compound & theory & remark & rigid work of separation [J m⁻²] \\
\hline
crystalline Ti3Al on amorphous ZrO2 with 2 O/nm² between them & ML-r2SCAN & a learned potential made the glass & 4.4 \\